Read every value below as a machine-learned estimate of what the stated method would give, not as a calculation or measurement. Some random noise has been added.

Next is an interstitial iron atom complexed with an interstitial iron atom (Fe_i–Fe_i) in quartz (O2Si) (P3221), where estimated HSE puts the pair binding energy (> 0 is attractive) for neutral defects at about 1.4 eV.
Within estimated HSE, the binding energy (positive means attraction) for neutral pair from neutral constituents for Mo on Si's site next to P on Si's site in 3C-SiC (F-43m) comes to about 2.10 eV.
Evaluating the complex binding energy (neutral defects, energy released on pairing) for W substituting for Si neighboring P substituting for C in 4H-silicon carbide with estimated HSE gives 2.61 eV.
The estimated HSE functional places the pairing energy (> 0 is attractive) for neutral pair from neutral constituents for a defect pair of Ti at an interstitial site and a Se substitutional on S in 2H-MoS$_{2}$ at 0.5 eV.
For Cl on O's site next to interstitial C in Cu2O (Pn-3m), the binding energy (positive if they attract) (between neutral defects) expected from estimated HSE is 1.3 eV.
Method: estimated HSE; property: binding energy of the complex for neutral pair from neutral constituents (positive if bound); structure: the vacancy–niobium complex (V<sub>Ti</sub>–Nb<sub>Sr</sub>) in tetragonal strontium titanium oxide; value: 6.94 eV.
The table lists the estimated HSE binding energy (positive if they attract) (between neutral defects) for the (As(In)–Hf(In)) defect complex in bixbyite indium oxide as 0.4 eV.
Our estimated HSE estimate of the association energy (energy released on pairing) for neutral pair from neutral constituents for Cr on Zn's site next to interstitial Na in zinc-blende ZnS (F-43m) is 0.98 eV.
Modelling the Na–Ge complex (Na_i–Ge_Ga) in beta-Ga2O3 with estimated HSE, one finds that the pair binding energy (energy released on pairing) for neutral defects is about 0.2 eV.
Based on estimated HSE, the binding energy for a complex of one Mn atom adsorbed on the sheet and substitutional Zr on the Mo site at nearest-neighbour separation in monolayer MoS2 (remark: all defects neutral) is estimated at 2.1 eV.
For a system consisting of V_O-Ge_Zr in HfZrO₄ (Pc, monoclinic, atomically ordered alloy), the estimated HSE pairing energy (neutral defects, positive means attraction) is about 0.9 eV.
The short answer is that the estimated HSE pair binding energy (positive = bound) for neutral defects for interstitial Na next to interstitial Pd in beta-Si3N4 (P63/m) is about 1.9 eV.
The binding energy (positive if they attract) (between neutral defects) that estimated HSE assigns to N on O's site next to P on O's site in cubic Sc2O3 (Ia-3) is 1.11 eV.
Entry for a pair made of a vanadium interstitial defect and substitutional Mg on the Ti site in anatase (titanium dioxide): estimated HSE E<sub>bind</sub> for neutral defects (> 0 is attractive) = about 4.8 eV.
Property: pairing energy (energy cost of separating the pair) for neutral defects; system: a Ca–N defect pair (Ca_{Zr}–N_{i}) in Hf1 O4 Zr1 (Pc, an ordered alloy); estimated HSE value: 1.5 eV.
With estimated HSE, the association energy for neutral defects (positive = bound) for O on Sb's site next to interstitial vanadium in zinc-blende GaSb (F-43m) is 2.6 eV.
Our estimated HSE estimate of the complex binding energy (neutral defects, positive if bound) for a carbon substitutional on oxygen adjacent to a lanthanum substitutional on germanium (C_O–La_Ge) in quartz-type GeO2 is about 2.0 eV.
The estimated HSE result for the binding energy (positive if they attract) (between neutral defects) of the Be_Ga-Ca_Ga associate in gallium monoarsenide (GaAs) is 0.36 eV.
